Surrogate-model predictions for possibly hypothetical materials

SrZnIn4 (Cmcm, orthorhombic), In_Zn + Zn_In antisite pair, charge: 0 by ML-r²SCAN → energy required to interchange two atoms on nearby lattice sites 0.36 eV
DyBiO4 (C2/c, monoclinic), Bi_Dy + Dy_Bi antisite pair, charge: 0 by ML-r²SCAN → energy required to interchange two atoms on nearby lattice sites 1.43 eV
Ca2YZn4Si4 (Immm, orthorhombic), Si_Zn + Zn_Si antisite pair, charge: 0 by ML-r²SCAN → energy required to interchange two atoms on nearby lattice sites 0.00 eV
Hf2Nb2C3 (C2/m), Nb and C on each other's sites, charge: 0 by ML-r²SCAN → energy required to interchange two atoms on nearby lattice sites 8.63 eV
Cu3UO6 (Pa-3), Cu and U on each other's sites, charge: 0 by ML-r²SCAN → energy required to interchange two atoms on nearby lattice sites 3.35 eV
Cu3Ti4O12 (Im-3, cubic), O_Cu + Cu_O antisite pair, charge: 0 by ML-r²SCAN → energy required to interchange two atoms on nearby lattice sites 4.94 eV
LaFe2Al2B (P4/mmm, tetragonal), B_Al + Al_B antisite pair, charge: 0 by ML-r²SCAN → energy required to interchange two atoms on nearby lattice sites 2.20 eV
Ni3Sn4 (R-3m, rhombohedral), Ni_Sn + Sn_Ni antisite pair, charge: 0 by ML-r²SCAN → energy required to interchange two atoms on nearby lattice sites 2.22 eV
Sc2Ir5SnB2 (P4/mbm, tetragonal), B_Ir + Ir_B antisite pair, charge: 0 by ML-r²SCAN → energy required to interchange two atoms on nearby lattice sites 3.24 eV
LiCd6 (P4/mmm), Li and Cd on each other's sites, charge: 0 by ML-r²SCAN → energy required to interchange two atoms on nearby lattice sites 0.02 eV
La2Mo3Fe4 (P21/c, monoclinic), Mo_La + La_Mo antisite pair, charge: 0 by ML-r²SCAN → energy required to interchange two atoms on nearby lattice sites 2.06 eV
Sc4AuC2P (C2/m, monoclinic), P_Sc + Sc_P antisite pair, charge: 0 by ML-r²SCAN → energy required to interchange two atoms on nearby lattice sites 5.30 eV